Q: What does ML-r²SCAN give for LaCuZnIn2 (No. 119)?
A: The vl is 3.89 km/s.

Q: What does ML-r2SCAN+rVV10 give for BiTiO3Br (No. 12)?
A: The predicted hydrostatic deformation potential of the gap (dE_g/dlnV) is 0.68 eV.